Neural-network predictions for real and hypothetical materials

ML-r²SCAN run on Ca(NH₂)₂ (P2₁/c) finished: predicted gap slope with log volume = -2.6 eV
ML-r²SCAN run on KSrTaTcO₆ (Cmmm) finished: predicted gap slope with log volume = 2.1 eV
ML-r²SCAN run on BaNaSeF (Cmme) finished: predicted gap slope with log volume = -1.8 eV
ML-r2SCAN+rVV10 run on Cu2CdSnTe3S (Cm) finished: predicted gap slope with log volume = -1.7 eV
ML-r2SCAN+rVV10 run on (C₂H₁₀Bi₂)(C₄H₂O₄) (P1̄) finished: predicted gap slope with log volume = 1.5 eV
ML-r2SCAN+rVV10 run on Tl₂In₂Se₃S₃ (Cmc2₁) finished: predicted gap slope with log volume = 0.4 eV
ML-r²SCAN run on CaMg₃Cd₃C₂O₁₁ (R3̄) finished: predicted gap slope with log volume = -5.0 eV
ML-r2SCAN+rVV10 run on In₈Se₇S₅ (Imm2) finished: predicted gap slope with log volume = -0.2 eV
ML-r2SCAN+U run on CoPdP₄O₁₂ (C2/c) finished: predicted gap slope with log volume = 0.1 eV
ML-r2SCAN+rVV10 run on C₇H₉CuVO₇P₂ (P1̄) finished: predicted gap slope with log volume = 0.3 eV
ML-r2SCAN+rVV10 run on C13H6S12 (P-1) finished: predicted gap slope with log volume = 1.0 eV
ML-r2SCAN+rVV10 run on Ga₄Al₂O₉ (C2/m) finished: predicted gap slope with log volume = -7.8 eV
ML-r²SCAN run on Ca4La2Pr2MoO13 (R3) (remark: 4f levels left out) finished: predicted gap slope with log volume = 0.3 eV
ML-r2SCAN+rVV10 run on RbKTlCl3 (P21/m) finished: predicted gap slope with log volume = 0.9 eV
ML-r²SCAN run on CaGa₂P₂ (R3̄m) finished: predicted gap slope with log volume = 1.4 eV
ML-r²SCAN run on BaFe₂GeS₆ (P1) finished: predicted gap slope with log volume = 1.5 eV
ML-r²SCAN run on AgV₂O₆ (C2/m) finished: predicted gap slope with log volume = 0.1 eV
ML-r2SCAN+rVV10 run on Na4HgCl6 (P4/mnc) finished: predicted gap slope with log volume = 0.5 eV
ML-r²SCAN run on Sr₂GdTiNb₃CuO₁₄ (R3) finished: predicted gap slope with log volume = 1.0 eV
ML-r2SCAN+rVV10 run on C₁₆H₁₅ClN₂O₂S (P1̄) finished: predicted gap slope with log volume = 1.1 eV
ML-r2SCAN+rVV10 run on Li₂Ga₅CuP₄Se₇ (Pmm2) finished: predicted gap slope with log volume = -1.4 eV
ML-r2SCAN+rVV10 run on Zn3Cd2In10Te5Se15 (C2/c) finished: predicted gap slope with log volume = -1.2 eV
ML-r²SCAN run on CsZn₄As₃ (P4/mmm) finished: predicted gap slope with log volume = 0.2 eV
ML-r²SCAN run on Li5BSb2As2O14 (P4mm) finished: predicted gap slope with log volume = -5.7 eV
ML-r2SCAN+rVV10 run on CdZnSe₂ (Pmn2₁) finished: predicted gap slope with log volume = -2.7 eV
ML-r²SCAN run on Li₂WO₄·H₂O (P2₁) finished: predicted gap slope with log volume = 0.3 eV
ML-r2SCAN+U run on LaPdMn₂O₆ (Pmc2₁) finished: predicted gap slope with log volume = 3.0 eV
ML-r²SCAN run on Ca₃Al₂Ge₃O₁₂ (R3̄m) finished: predicted gap slope with log volume = -9.0 eV
ML-r2SCAN+U run on CaCo(CO₃)₂ (R3̄) finished: predicted gap slope with log volume = 0.4 eV
ML-r2SCAN+rVV10 run on MnScAlS₄ (Imma) finished: predicted gap slope with log volume = 3.0 eV
ML-r²SCAN run on monoclinic PrNbO₄ (remark: 4f levels left out) finished: predicted gap slope with log volume = 0.7 eV
ML-r²SCAN run on TiOSe (P2₁3) finished: predicted gap slope with log volume = 0.3 eV